ML-r²SCAN gives hexagonal ZrNb4S8 (P6_3/mmc) a Drude plasma frequency of 0.9 eV.
ML-r2SCAN+rVV10 gives orthorhombic YF3(101) deposited on cubic CaO(100) (remark: this method failed a lab check) an ideal work of separation (W_sep) of 0.7 J m-2.
ML-r2SCAN+rVV10 with HSE06 band edges gives ML h-BN/As(01-12) (remark: this method failed a lab check) a Schottky barrier to the conduction band of 3.3 eV.
ML-r2SCAN on a learned potential's paths predicts that Co migration by the vacancy mechanism in CoV2O6 (C2/m) (charge: 2, path: the easiest) has a migration energy ΔE_m of 0.9 eV.
ML-r²SCAN gives orthorhombic NiPd6Mg2 (Fmmm) a bulk modulus B of 147 GPa.
an ML model of a dielectric-dependent hybrid + SOC predicts that the LaxBi1−xScO3 (x = 0.5)/La0.5Y0.5Al0.25Lu0.75O3 heterojunction, pseudomorphic on Ba0.5Ca0.5Hf0.75Ge0.25O3(001) (remark: this method failed a lab check) has a conduction band offset E_c(second layer) − E_c(first layer) of 2.3 eV.
ML-r²SCAN predicts that tetragonal MgAl2SnAs4 (I-42m) (temperature: 300) has an average lattice thermal conductivity κ_L at 300 K without isotope scattering (Boltzmann transport equation, r2SCAN) of 23 W/mK.
ML-r2SCAN+rVV10 gives P63/mmc Pm(0001) on Pnma PdSi(011) (remark: this method failed a lab check) an ideal work of separation (W_sep) of 3.2 J m-2.
ML-r²SCAN predicts that the (10-11) surface of rhombohedral Y6MoO12 (R-3) has an ionisation energy of 5.9 eV.
ML-HSE06 predicts that Cs2F5 (P-1) has a formation energy per atom of -1.6 eV atom⁻¹.
ML-r2SCAN+rVV10 gives orthorhombic Ba6Ac6InPS19 (Imma) (300 K) a monoisotopic lattice thermal conductivity of 0.9 W/mK.
ML-r2SCAN+U gives cubic Na3Ge(SiSe3)2Cl (Fd-3) an effective mass (holes) of 3 m_0.
ML-r2SCAN with HSE06 band edges predicts that N on Se's site in GeIrSe (P21) (in the growth that favours it most) (remark: further charges may be stable) has a formation energy (E_F = E_g/2) of 3.4 eV.
ML-r2SCAN+rVV10 gives (Al2O3)0.504(ZrO2)0.331(TiO2)0.165 glass (remark: a learned potential made the glass) a tensile modulus of 149 GPa.
ML-r²SCAN predicts that the neutral V_Pd defect in orthorhombic Pd3Zn2Si (Cmmm) (Pd-rich growth conditions) has an E_f of 1.3 eV.
ML-DD-RSH-CAM predicts that the Mn_Zn defect in monoclinic KZnAsO4 (P2_1/c) (remark: further charges may be stable) has a donor level (1+/0) above E_v of 3.1 eV.